Surrogate-model predictions for known or invented materials (not calculations):

monolayer Bi2Te3 on TiTe2 | ML-r²SCAN+rVV10 | unrelaxed work of adhesion: 0.25 J/m2
film of Ag(111) on AlN(10−10) | ML-r²SCAN+rVV10 with HSE06 band edges | n-type barrier height: 3.18 eV
orthorhombic InZnAs3 [No. 34] | ML-r2SCAN | K0: 58 GPa
Ti7Be2Si2BC6 [Cmc21] | ML-r2SCAN | plasma frequency: 2.98 eV
tetragonal ZnSiSnS3O2 [No. 132], paired Sn-on-Zn and Zn-on-Sn antisites, charge: 0 | ML-r2SCAN | formation energy of a close antisite pair: 1.93 eV
(112) tetragonal Au2CuIn surface [No. 139] | ML-r2SCAN | E_vac − EF: 4.62 eV
monoclinic NpYRb2Se4 [No. 10] | ML-r²SCAN+rVV10 | mh*: 0.92 m_0
orthorhombic BeSiAsP [No. 24], lithium on the beryllium site (LiBe) | ML-HSE06 (remark: further charges may be stable) | (0/-) defect level above the top of the valence band: 0.05 eV
ScPd in contact with CdZnTe2(001) | ML-r2SCAN | interfacial energy per unit area (γ_int): 0.02 J/m2
monoclinic MnZnSc2O6 [No. 14] | ML-r²SCAN+U, with HSE06's ε∞ | static dielectric constant: 22.8
(310) tetragonal WMg2Ca3Si2O12 surface [No. 142] | ML-r2SCAN | surface energy σ: 1.47 J/m2
amorphous (B2O3)0.709(MgO)0.291 | ML-r2SCAN (remark: a learned potential made the glass) | static dielectric constant: 4.60
monoclinic Pd3Ag6Zn6Y32 [No. 12] | ML-r2SCAN | G: 26.7 GPa
(010) orthorhombic Ir2CaB2 surface [No. 70] | an ML model of the study of adsorption in HSE06+D4 (starting from r²SCAN's structures) | CO adsorption energy (HSE06+D4): -2.52 eV
amorphous (SiO2)0.802(Y2O3)0.144(Ta2O5)0.054 | ML-r2SCAN (remark: a learned potential made the glass) | ΔEf: -3.11 eV atom⁻¹
Lu2MgZrS6 [C2/m] | ML-HSE06 | ε∞: 5.89
amorphous (ZnO)0.54(WO3)0.46 | ML-r²SCAN+rVV10 (remark: a learned potential made the glass) | Young's modulus: 51.2 GPa
Ca2Y9Ti3Sb6Te8 [C2/m] | ML-r²SCAN+rVV10 | plasma frequency: 1.57 eV
triclinic Gd4Li4GeO9 [No. 2], antimony on the germanium site (SbGe) | ML-HSE06 (remark: further charges may be stable) | (+/0) defect level above the top of the valence band: 2.52 eV
film of δ-ZnCl2(100) on orthorhombic KAs(001) | ML-r²SCAN+rVV10 with HSE06 band edges | valence band lineup (ZnCl2 measured from KAs): -4.07 eV
tetragonal MoSi2(001) on top of InSe(0001) (P63/mmc) | ML-r²SCAN+rVV10 with HSE06 band edges (remark: this method failed a lab check) | n-type barrier height: -0.06 eV
HfN(100) contact to 1L-WSi2N4 | ML-r²SCAN+rVV10 with HSE06 band edges (remark: this method failed a lab check) | n-type barrier height: -0.02 eV
tetragonal GaZn2NaSe4 [No. 121], paired Na-on-Zn and Zn-on-Na antisites, charge: 0 | ML-r2SCAN | formation energy of a close antisite pair: 0.72 eV
(110) monoclinic GaFeO4 surface [No. 14], from the bulk band edges | ML-HSE06 | ionization potential: 8.27 eV
hexagonal Zn4ScLa [No. 191] | ML-r2SCAN | estimated bandgap: 0.00 eV
UPaV4Pd2O16 [Pnma] | ML-r2SCAN | mh*: 7.3 m_0
monoclinic Er4Dy2S6O3 [No. 14] | ML-r2SCAN (remark: without LO-TO splitting) | highest optical phonon frequency at Γ: 577 1/cm
a-Ti0.9Al0.1O1.19N0.51/GaN | ML-r²SCAN with hybrid band edges (remark: a learned potential made the glass; this method failed a lab check) | conduction band lineup (Ti0.9Al0.1O1.19N0.51 measured from GaN): 0.16 eV
Sr2AlSi [Pnma], (100) surface | ML-RPBE | N adsorption energy (RPBE): -1.08 eV
orthorhombic Au2LaBa [No. 31] | ML-r2SCAN | K0: 47.2 GPa
Fm-3m HfC(100) on P63/mmc Co(0001) | ML-r²SCAN+rVV10 (remark: this method failed a lab check) | work per unit area to separate the interface into two free surfaces: 2.99 J/m2
(40-1) monoclinic TaTi2Te6 surface [No. 12] | ML-r²SCAN+rVV10 | surface energy σ: 0.23 J/m2